Predictions of a model fitted to DFT for real and hypothetical materials (not calculations):

Within ML-r2SCAN+rVV10, Cu₃SbP (space group P1̄, No. 2) is found to have an estimated energy band gap of 0.00 eV.
Within ML-r2SCAN+rVV10, single-layer ZrS₃/VTe₂ is found to have an unrelaxed interfacial cleavage energy of 0.30 J/m^2.
YAl2P3O12 (space group C2) was studied in ML-r2SCAN, quasi-harmonic to first order, where its r2SCAN-calculated average linear thermal expansivity at T = 300 K equals 3.7 ppm/K.
Within ML-r²SCAN, the (001) surface of La2BrH2 (space group I4/mmm) is found to have a surface energy σ of 0.49 J/m^2.
Within ML-PBEsol, BiHfMg(001) (space group P4/nmm, No. 129) is found to have a WF of 3.79 eV.
a MgH₂(100)/KLaO₂(0001) junction was studied in ML-r2SCAN+rVV10 with HSE06 band edges, where its valence band discontinuity ΔEv (positive if higher in MgH₂) equals -3.88 eV.
TaNi₂Ga deposited on ZnSe(001) was studied in ML-r²SCAN, where its specific interfacial energy equals 0.90 J/m^2.
Within ML-r²SCAN, Sn₂Fe₂Ta(112) (space group I4/mmm, No. 139) is found to have a WF of 4.48 eV.
Nb4Zn5Ru5Pt2Au2 (space group P4/mmm) was studied in ML-PBEsol, where its bulk resistivity at room temperature equals 24.0 micro-ohm cm.
ordered Mg₀.₂Zn₀.₈O (space group Cmc2₁, No. 36) was studied in ML-r²SCAN, where its r2SCAN electronic dielectric constant equals 3.90.
Within ML-r2SCAN+rVV10, amorphous C45Si26H22N7 at 2.249 g/cm³ (remark: a learned potential made the glass) is found to have an E-modulus of 160 GPa.
Within ML-HSE06, a Mg substitutional on Cu (Mg_Cu) in ScCuBaS₃ (space group Cmcm, No. 63) (remark: further charges may be stable) is found to have a (1+/0) thermodynamic transition level above the valence band edge of 1.75 eV.
amorphous Al57Si43 oxynitride with 35% N was studied in ML-r2SCAN+rVV10 (remark: a learned potential made the glass), where its dens. equals 2.95 g/cm³.
Within ML-r2SCAN+rVV10 with HSE06 band edges, NdMg₂(111)/cubic CdSe(111)A, fit 4 (remark: this method failed a lab check; 4f levels left out) is found to have a φBn of -0.22 eV.
a Zn₀.₃₇₅Cd₀.₆₂₅S₀.₀₆₂₅Se₀.₉₃₇₅/HgMgSe (Hg content 37.5%) heterostructure, strained to GaSb (001) was studied in ML-HSE06 with spin–orbit coupling (remark: this method failed a lab check), where its valence band discontinuity ΔEv (positive if higher in Zn₀.₃₇₅Cd₀.₆₂₅S₀.₀₆₂₅Se₀.₉₃₇₅) equals 0.21 eV.
Within ML-r²SCAN, InBiS₂ (space group C2/m, No. 12) is found to have a bulk resistivity at room temperature of 56 micro-ohm cm.